Q: What does ML-GW (G0W0 from HSE06) give for La3GaBi8O16F4 in Imm2?
A: The predicted band gap is 3.64 eV.

Task: estimate the ML-HSE06 result for the Na-Zr-Pb compound NaZrPb in P63mc.
Answer: predicted band gap 0.00 eV

Q: What does ML-GW (G0W0 from HSE06) give for CdBr6 in P-1?
A: The predicted band gap is 3.67 eV.

Q: What does ML-HSE06 give for Ag3CuI4 in P-43m?
A: The predicted band gap is 2.37 eV.

Task: estimate the ML-DD-r2SCANH result for VON in I212121.
Answer: predicted band gap 1.68 eV

Task: estimate the ML-HSE06 result for the magnesium zinc cadmium telluride Mg2Zn3Cd4Te9 in P1.
Answer: predicted band gap 2.13 eV

Task: estimate the ML-HSE06 result for the barium indium chromium fluoride Ba8InCr7F40 in P1.
Answer: predicted band gap 5.44 eV

Task: estimate the ML-HSE06 result for the potassium magnesium cobalt fluoride K2MgCoF6 in P4/mmm.
Answer: predicted band gap 5.13 eV

Q: What does ML-HSE06 give for Ni3Si2O5(OH)4 (1:1 nickel phyllosilicate) in P31m?
A: The predicted band gap is 4.49 eV.

Task: estimate the ML-HSE06 result for Eu2SbI in R-3m.
Answer: predicted band gap 0.70 eV

Task: estimate the ML-HSE06 result for the potassium beryllium hydride K3BeH5 in I4/mcm.
Answer: predicted band gap 4.92 eV

Task: estimate the ML-HSE06 result for the rubidium gold bromide Rb2AuBr5 in I4mm.
Answer: predicted band gap 1.21 eV